Estimated by a model fitted to DFT

Compound & Theory & Remark & Result \\
\hline
In(101)/PdSi(011) interface & surrogate r2SCAN+rVV10 & this method has passed no lab check, and failed one on pairs that react & separation work 1.6 J m⁻² \\
RbErO$_2$(0001) [R-3m]/K$_3$P(10-10) [P6$_3$/mmc] & surrogate r2SCAN+rVV10 & - & ideal work of separation (W$_{sep}$) 0.5 J m⁻² \\
CuZn(110)/Hf-terminated SrHfO$_3$(010) interface & surrogate r2SCAN+rVV10 & this method failed a lab check: a work of adhesion's change between two substrates & separation work 1.1 J m⁻² \\
NiSi(011) [Pnma]/SmRh(100) [Pm-3m] & surrogate r2SCAN+rVV10 & - & ideal work of separation (W$_{sep}$) 4.1 J m⁻² \\
W(110) [Pm-3n]/SrWO$_4$(101) [I4$_1$/a] & surrogate r2SCAN+rVV10 & this method failed a lab check: work of separation & ideal work of separation (W$_{sep}$) 1.3 J m⁻² \\
P63/mmc Cd(0001) on F-43m BeSe(100) & surrogate r2SCAN+rVV10 & this method failed a lab check: work of separation & ideal work of separation (W$_{sep}$) 0.5 J m⁻² \\
Pt(100) [Fm-3m]/Fe(110) [Im-3m] & surrogate r2SCAN+rVV10 & - & ideal work of separation (W$_{sep}$) 5.4 J m⁻² \\
NbSi$_2$(10-10) [P6$_2$22]/NdPt$_2$(110) [Fd-3m] & surrogate r2SCAN+rVV10 & - & ideal work of separation (W$_{sep}$) 3.7 J m⁻² \\
P213 CoSi(110) on Pm-3m SrMg(110) & surrogate r2SCAN+rVV10 & - & ideal work of separation (W$_{sep}$) 2.3 J m⁻² \\
Cu$_2$ZnSiTe$_4$(001) [I-42m]/Ge(110) [Fd-3m] & surrogate r2SCAN+rVV10 & - & ideal work of separation (W$_{sep}$) 0.8 J m⁻² \\
Ta$_2$C(01-11) [P-3m1]/SrPd$_2$(100) [Fd-3m] & surrogate r2SCAN+rVV10 & - & ideal work of separation (W$_{sep}$) 2.9 J m⁻² \\
AlF$_3$(10-14) [R-3c]/TlF(001) [Pbcm] & surrogate r2SCAN+rVV10 & - & ideal work of separation (W$_{sep}$) 0.4 J m⁻² \\
Si$_2$N$_2$O(100) [Cmc2$_1$]/LaInO$_3$(110) [Pnma] & surrogate r2SCAN+rVV10 & - & ideal work of separation (W$_{sep}$) 2.5 J m⁻² \\
LaMg(100) [Pm-3m]/Ru(10-10) [P6$_3$/mmc] & surrogate r2SCAN+rVV10 & - & ideal work of separation (W$_{sep}$) 3.6 J m⁻² \\
Fe$_3$Si(110) [Fm-3m]/LaInO$_3$(100) [Pnma] & surrogate r2SCAN+rVV10 & this method failed a lab check: work of separation & ideal work of separation (W$_{sep}$) 2.4 J m⁻² \\
P-3m1 Co2AlSi2(01-11) on Fm-3m CsF(100) & surrogate r2SCAN+rVV10 & this method failed a lab check: work of separation & ideal work of separation (W$_{sep}$) 0.3 J m⁻² \\